Task: estimate the ML-r2SCAN+rVV10 result for the (110) surface of KNaTa2O6 (P4/mmm).
Answer: valence band maximum below the vacuum level 6.55 eV

Task: estimate the ML-r2SCAN+rVV10 result for the ordered Al0.2Ga0.8P (110) surface (F-43m).
Answer: valence band maximum below the vacuum level 5.66 eV

Q: What does ML-r2SCAN+U give for the Fe8Ir2O15 (0001) surface (R32)?
A: The valence band maximum below the vacuum level is 5.06 eV.

Q: What does ML-DFT-r2SCAN give for the La3O4F (0001) surface (R-3m)?
A: The valence band maximum below the vacuum level is 5.60 eV.

Q: What does ML-r2SCAN+rVV10 give for the ordered HgSe0.25S0.75 (010) surface (C2/m)?
A: The valence band maximum below the vacuum level is 5.81 eV.

Task: estimate the ML-DFT-r2SCAN result for the PtSnS (110) surface (P213).
Answer: valence band maximum below the vacuum level 5.18 eV

Task: estimate the ML-r2SCAN+rVV10 result for the KZnInSb2 (101) surface (Pnma).
Answer: valence band maximum below the vacuum level 3.55 eV

Task: estimate the ML-DFT-r2SCAN result for the SrCd2Ni3O6 (010) surface (Pbcn).
Answer: valence band maximum below the vacuum level 3.90 eV

Task: estimate the ML-DFT-r2SCAN result for the KAg7In8Hf8S32 (110) surface (Fmm2).
Answer: valence band maximum below the vacuum level 5.77 eV

Task: estimate the ML-DFT-r2SCAN result for the Zr3Sn2S8 (100) surface (C2/m).
Answer: valence band maximum below the vacuum level 5.32 eV

Task: estimate the ML-DFT-r2SCAN result for the (011) surface plane of dilithium acetylide (Li2C2) (Immm).
Answer: valence band maximum below the vacuum level 5.58 eV

Task: estimate the ML-r2SCAN+D4 result for the PoSe2 (0001) surface (R-3m).
Answer: valence band maximum below the vacuum level 6.02 eV

Task: estimate the ML-DFT-r2SCAN result for the delafossite KCeS2 (11-23) surface.
Answer: valence band maximum below the vacuum level 2.54 eV

Task: estimate the ML-DFT-r2SCAN result for the HMnO3 (001) surface (Pnma).
Answer: valence band maximum below the vacuum level 7.44 eV

Task: estimate the ML-r2SCAN+rVV10 result for the Li3AgSe2 (001) surface (Ibam).
Answer: valence band maximum below the vacuum level 4.70 eV

Q: What does ML-DFT-r2SCAN give for the (001) surface of Ag2ScSbO5 (Pnna)?
A: The valence band maximum below the vacuum level is 5.35 eV.